Q: What does ML-RPBE give for Zr₂Mg₆C(112̄0) surface in #164?
A: The adsorption energy of CO by RPBE is -1.47 eV.

Q: What does an ML model of the study of adsorption in HSE06 (starting from r²SCAN's structures) give for RhCuSe₄(001) surface in #14?
A: The adsorption energy of H by HSE06 is -0.12 eV.